Surrogate-model predictions

monoclinic HfO2 (P21/c), K at a Hf site paired with a La atom occupying a Hf site
functional: estimated HSE06
binding energy evaluated at the conduction band's bottom: -0.3 eV

bixbyite Sc2O3, nearest-neighbor pair of a Ga_Sc substitution and F on the O site
functional: estimated HSE06
binding energy in the neutral charge state: 0.57 eV